Estimates for ideal, clean interfaces

- YZn (111) (Pm-3m)/InGaSb2 (100) (P-4m2) [zincblende (110)] stack: ML-r²SCAN+rVV10 (remark: this method failed a lab check: work of separation) work of separation 2.22 J/m²
- I4/mcm Ta2Si(211) on Fd-3m LaMg2(100): ML-r²SCAN+rVV10 work of separation 2.52 J/m²
- CuS (0001) (P6_3/mmc)/W (100) (Im-3m) stack: ML-r²SCAN+rVV10 work of separation 4.48 J/m²
- Pb (100) (Fm-3m)/AgYTe2 (001) (P-42_1m) stack: ML-r²SCAN+rVV10 (remark: this method failed a lab check: work of separation) work of separation 0.46 J/m²
- P-31m SrSb2O6(10-12) on Fm-3m SrO(100): ML-r²SCAN+rVV10 work of separation 1.03 J/m²
- NbN (10-12) (P-6m2)/MoN (10-10) (P6_3mc) stack: ML-r²SCAN+rVV10 work of separation 4.96 J/m²
- I4/mcm Hf2Ge(211) on P63/mmc MoTe2(0001): ML-r²SCAN+rVV10 (remark: this method failed a lab check: work of separation) work of separation 0.84 J/m²
- TiTc (110) (Pm-3m)/WSe2 (0001) (P6_3/mmc) stack: ML-r²SCAN+rVV10 (remark: this method failed a lab check: work of separation) work of separation 1.2 J/m²
- P42/nmc Nb4O5(100) on P-3m1 PtSe2(0001): ML-r²SCAN+rVV10 work of separation 1.63 J/m²
- Pm-3m TmTl(111) on I-43d Th3P4(110): ML-r²SCAN+rVV10 (remark: this method failed a lab check: work of separation) work of separation 2.01 J/m²
- YSi2 (001) (I4_1/amd)/TaSi2 (0001) (P6_422) stack: ML-r²SCAN+rVV10 work of separation 2.79 J/m²
- VNi3 (101) (I4/mmm)/YCu5 (10-10) (P6/mmm) stack: ML-r²SCAN+rVV10 work of separation 4.09 J/m²
- FeCo (110) (Pm-3m)/MoO2 (100) (P4_2/mnm) stack: ML-r²SCAN+rVV10 work of separation 2.08 J/m²
- Pnma YScO3(100) on I-42d CuAlSe2(110): ML-r²SCAN+rVV10 work of separation 1.44 J/m²
- ScB12 (110) (Fm-3m)/LaAlO3 (11-20) (R-3c) stack: ML-r²SCAN+rVV10 (remark: this method failed a lab check: work of separation) work of separation 2.5 J/m²
- Pnma PtGe(001) on Fm-3m Co2MnGa(100): ML-r²SCAN+rVV10 work of separation 3.27 J/m²
- Ga2AsP (100) (P-4m2) [zincblende (110)]/HgCdTe2 (100) (P-4m2) [zincblende (110)] stack: ML-r²SCAN+rVV10 work of separation 0.62 J/m²
- Cu3Au(111) on ZrC(110) (rock salt structure): ML-r²SCAN+rVV10 (remark: this method has passed no lab check, and failed one on pairs that react) work of separation 3.52 J/m²
- AuSn (10-10) (P6_3/mmc)/BaPd (010) (Cmcm) stack: ML-r²SCAN+rVV10 work of separation 1.53 J/m²
- NbAs (101) (I4_1md)/NbP (101) (I4_1md) stack: ML-r²SCAN+rVV10 work of separation 3.93 J/m²
- F-43m BeTe(111)B on Pnnm Bi2O2S(021): ML-r²SCAN+rVV10 work of separation 0.68 J/m²
- Na (110)/ZrO2 (100) (polar orthorhombic hafnia structure): ML-r²SCAN+rVV10 (remark: this method failed a lab check: a work of adhesion's change between two substrates) work of separation 0.92 J/m²
- YNi2 (111) (Fd-3m)/PtCoO2 (11-20) (R-3m) stack: ML-r²SCAN+rVV10 work of separation 4.19 J/m²
- NbB (010) (Cmcm)/NbP (001) (I4_1md) stack: ML-r²SCAN+rVV10 work of separation 4.21 J/m²
- Ni2In3 (01-11) (P-3m1)/MoB (001) (I4_1/amd) stack: ML-r²SCAN+rVV10 work of separation 2.65 J/m²
- Mo2B (211) (I4/mcm)/AgBr (100) (Fm-3m) stack: ML-r²SCAN+rVV10 (remark: this method failed a lab check: work of separation) work of separation 1.61 J/m²
- Ir (100) (Fm-3m)/CuFeO2 (01-12) (R-3m) stack: ML-r²SCAN+rVV10 (remark: this method failed a lab check: work of separation) work of separation 2.4 J/m²
- Ti8C5 (01-15) (R-3m)/Na (110) (Im-3m) stack: ML-r²SCAN+rVV10 work of separation 1.14 J/m²
- NaInSe2 (01-12) (R-3m)/K2PtS2 (011) (Immm) stack: ML-r²SCAN+rVV10 work of separation 0.27 J/m²
- PtSn2 (111) (Fm-3m)/AgCuS (001) (Cmcm) stack: ML-r²SCAN+rVV10 (remark: this method failed a lab check: work of separation) work of separation 1.37 J/m²
- CsAgO (101) (I4/m)/ScPtSb (110) (F-43m) stack: ML-r²SCAN+rVV10 work of separation 0.88 J/m²
- Ag (111)/Si3N4 (0001) (α-silicon nitride structure): ML-r²SCAN+rVV10 (remark: this method failed its lab check) work of separation 0.79 J/m²